Calculated results with some random noise added

Q: What does approximate HSE06 give for Zr at a Hf site beside W on the Hf site in monoclinic HfO2 (remark: some electrons of W_Hf–Zr_Hf(-3) may be the host's own)?
A: The ε(-1/-3) measured down from the conduction band edge is 0.75 eV.

Q: What does approximate HSE06 give for titanium in place of one hafnium atom next to yttrium on the hafnium site in hafnon, HfSiO4?
A: The binding energy of the complex formed via Ti_Hf(+1) + Y_Hf(0) → Ti_Hf–Y_Hf(+1) is 0.71 eV.

Q: What does approximate HSE06 give for a complex of bismuth on the silicon site and a carbon atom occupying a silicon site in diamond cubic Si?
A: The transition level above valence band (+1/0) is 0.89 eV.

Q: What does approximate r2SCAN give for the S_O-V_O pair in charge state +2 in ZrO2 (space group P21/c) (monoclinic)?
A: The hopping barrier for long-range diffusion (within the (1 0 0) plane) is 1.86 eV.

Task: estimate the approximate HSE06 result for Zr(i) [+4] in InP (zinc-blende).
Answer: migration enthalpy (in all three dimensions) 2.64 eV

Task: estimate the approximate HSE06 result for substitutional Cl on the O sublattice next to a H_i interstitial in cuprite Cu2O.
Answer: energy lowering upon pairing, Cl_O(+1) + H_i(0) → Cl_O–H_i(+1) 0.33 eV

Task: estimate the approximate HSE06 result for the N_O-Ti_Mg pair in MgO (space group Fm-3m).
Answer: E_B (neutral) 3.43 eV

Task: estimate the approximate r2SCAN result for Ru_int [0] in zinc-blende GaP (unpaired electrons: 2).
Answer: rate-limiting migration barrier (in all three dimensions) 1.11 eV

Q: What does approximate HSE06 give for a complex of Mg at a Si site and O substituting for N in β-Si3N4 (remark: the host may rearrange around O_N(0))?
A: The binding energy with pair and constituents neutral is 5.55 eV.

Q: What does approximate HSE06 give for N on O's site next to Zn on Sn's site in tetragonal rutile SnO2?
A: The pair binding energy at total charge -2 is -0.03 eV.

Task: estimate the approximate HSE06 result for a nearest-neighbor pair of O replacing an As atom and B substituting for Ga in zinc-blende GaAs (space group F-43m) (remark: B_Ga–O_As(-3) has rearranged away from the named sites).
Answer: -1/-3 ionization level above the VBM 1.2 eV

Q: What does approximate HSE06 give for N occupying one C site as a nearest neighbour of Mg on the C sublattice in diamond?
A: The transition level above valence band (+1/0) is 1.45 eV.